The following values are all machine-learning estimates of the named functional's results, rather than calculations or measurements. Some random noise has been added.

If surrogate r²SCAN is used for a film of Cu(111) on B-terminated ZrB2(0001) with 11.5 atoms of titanium per square nanometre at the interface (remark: not checked against measurements), the resulting relaxed interfacial work of separation is 3.7 J/m^2.
Note on one bismuth atom in place of a host Si atom at the Si(001) face beneath a layer of La5Si3 (relaxed from COD 1531377) (remark: an idealized interface): interface segregation energy with surrogate r²SCAN is -1.8 eV.
Here the pair binding energy for neutral defects (positive if bound) for a titanium–tantalum defect pair (Tiᵢ–Taᵢ) in alpha-gallium nitride is given by surrogate HSE06 as 1.8 eV.
Modelling the Co(0001)-on-TiC(110) interface carrying an amount of aluminum equivalent to 2/3 ML (remark: this method has passed no lab check, and failed one on pairs that react) with surrogate r2SCAN+rVV10, one finds that the separation energy per unit area (after relaxation, impurity kept on the side that minimizes the energy) is 2.99 J/m^2.
In the surrogate r²SCAN description of an interstitial carbon atom at the Si(001) face beneath a layer of Ti2Ga3 (remark: an idealized interface), the segregation energy per atom (most stable interface position minus a position inside the semiconductor) is about -2.5 eV.
Here the interface segregation energy (referenced to the dopant inside the semiconductor, negative if the best interface site attracts it) for one zirconium atom in an interstitial position in the interfacial region of WNi4/Si(110) (remark: an idealized interface) is given by surrogate r²SCAN as about -3.80 eV.
For the relaxed interfacial work of separation for a film of Sb(0001) on SrF2(111) with carbon at a dose of 4.6e14 cm^-2 at the interface (remark: not checked against measurements), the surrogate r²SCAN value is 0.1 J/m^2.
In surrogate r²SCAN, the interfacial segregation energy associated with an interstitial zinc atom where La meets Ge(001) (remark: an idealized interface) is -2.8 eV.
Using surrogate HSE06, we find that the binding energy (positive if they attract) (between neutral defects) for the Mn(i)–As(C) center in 3C-silicon carbide is about 0.4 eV.
For Zn on Ge's site next to interstitial Hf in zinc-blende SiGe (F-43m, an ordered alloy), the binding energy (positive if they attract) (between neutral defects) at the surrogate HSE06 level of theory is about 1.9 eV.
The surrogate r²SCAN result for the bulk-to-interface transfer energy (dopant energy at the best interface site minus that in the semiconductor) of the Cr (bcc)/SiGe(110) interface with interstitial zirconium (remark: an idealized interface) is about -2.0 eV.
The pairing energy for neutral pair from neutral constituents (energy released on pairing) that surrogate HSE06 assigns to a complex of a Cr interstitial defect and Zr incorporated on the Ga sublattice (Cr$_{i}$–Zr$_{Ga}$) in zinc-blende GaSb (F-43m) is about 1.57 eV.
If you need the binding energy (neutral defects, positive means attraction) for Cd on Si's site next to In on Ge's site in zinc-blende SiGe (F-43m, an ordered alloy), surrogate HSE06 gives 0.4 eV.
Based on surrogate r²SCAN, the segregation energy (final minus initial energy as the dopant leaves the semiconductor interior for the best interface site) for the beryllium-on-Si substitution at the interface of Si(110) with an overlayer of CoSi2 (remark: an idealized interface) is estimated at about -1.7 eV.
For reference, the surrogate r²SCAN segregation energy (final minus initial energy as the dopant leaves the semiconductor interior for the best interface site) for an extra scandium atom between lattice sites at the interface of SiGe(001) with an overlayer of Pd2Ge (remark: an idealized interface) is -2.6 eV.
